Lu(SeO3)F (P21/m), interstitial F
functional: ML-r2SCAN with HSE06 band edges
remark: further charges may be stable
(0/1-) defect level above the top of the valence band: 1.58 eV